Approximate values: calculated results with some random noise added.

Modelling the interface between Al₀.₅Ga₀.₅As and the GaAs(001) substrate with approximate r²SCAN, one finds that the valence band lineup (Al₀.₅Ga₀.₅As measured from GaAs) is -0.31 eV.
In the case of Pt₃Sn(111)/monolayer germanium selenide (remark: the sheet didn't stay whole; this method failed a lab check: a barrier's change between two contacts, against spectra), the Ec − EF at the interface from approximate r²SCAN+rVV10 with HSE06 band edges is about 1.4 eV.
Going by approximate HSE06 + spin-orbit coupling, the valence band lineup (AlAs measured from MgS₀.₅Se₀.₅) for the aluminum arsenide/MgS₀.₅Se₀.₅ heterojunction, (110) orientation, at the in-plane lattice constant of Ge should be 1.8 eV.
Using approximate r²SCAN, we find that the partitioning energy (bulk Si₀.₅Ge₀.₅ minus bulk Ge) for As in place of Ge or Si at the interface of Si0.5Ge0.5 on Ge(001) (1.55×10¹⁴ per cm²) (remark: the alloy is an ordered stand-in) is -0.1 eV.
When a Σ5(310) tungsten grain boundary with carbon occupying interstitial position 1 is treated with approximate r²SCAN (Ansatz, on a learned potential's structure, mesh ang: 24), the per-defect segregation energy is -2.40 eV.
When the (Ti_Hf–Mg_Hf) defect complex in monoclinic HfO₂ (remark: Mg_Hf–Ti_Hf(-4) may not be converged) is treated with approximate PBE0, the transition level (4-/3-) above Ev is about 5.59 eV.
Approximate r²SCAN metastable double donor level (1+/2+) above Ev for O vacancy in beta-Ga2O3 (C2/m): 1.96 eV.
Our approximate r²SCAN with HSE06 band edges estimate of the EF − Ev at the interface for a Ti₃Ga/SiGe(001) Schottky junction (remark: this method failed its lab check) is 0.4 eV.
At the approximate r²SCAN level, the energy barrier for migration along [1 2 1̄] for Ge diffusing interstitially in LaAlO₃ (R3̄c, rhombohedral, net charge +4) is 1.37 eV.
For the (N_O–La_Zr) defect complex in ordered Hf₀.₅Zr₀.₅O₂ (Pc, an ordered alloy), approximate PBE0 gives the donor level (0/1+) above Ev as 2.18 eV.
[approximate r²SCAN+rVV10 with HSE06 band edges] The valence band lineup (ZnAs₂ measured from Sr₃BiN) for the zinc diarsenide (100)/Sr₃BiN(110) interface is about -0.39 eV.
Density functional theory with approximate r²SCAN (Ansatz, unrelaxed) puts the electron Schottky barrier shift ΔφBn for sample 1 of the contact of amorphous Ti₀.₅₀Si₀.₅₀ on silicon with Si replaced by S at plane 5, site 4 (4 Si neighbours) at -0.2 eV.
Note that the approximate r²SCAN (Ansatz, on VASP's structure) electron Schottky barrier shift ΔφBn for the P_Si defect at film site 2 of Si/a-Ti₀.₅₀Si₀.₅₀ interface sample 8 (coordination environment: 2 Ti, 4 Si) is -0.22 eV.
The approximate r²SCAN+rVV10 with HSE06 band edges functional places the conduction band lineup (BaNiF₆ measured from C) for R-3m BaNiF6(10-10) on Fd-3m C(100) at about -3.23 eV.
The migration energy (Em) for three-dimensional transport for C diffusing interstitially in ZnTe (F4̄3m, zinc-blende, net charge 0), according to approximate HSE06, is 1.00 eV.
Approximate HSE06 puts the band offset shift (GaP − Si) for the O interstitial at the interface between GaP and the Si(001) substrate (1.69×10¹⁴ per cm²) at about 0.1 eV.
Checked the approximate r²SCAN (Ansatz, on a learned potential's structure, mesh ang: 32, spin orbit: True) per-defect segregation energy for the second configuration of the W Σ27(552) GB with substitutional F at the open site and substitutional H at the compressed site and got about -0.69 eV.
Turning to lead(110)/monolayer h-BN, the approximate r²SCAN+rVV10 Wad (unrelaxed) amounts to about 0.90 J m⁻².
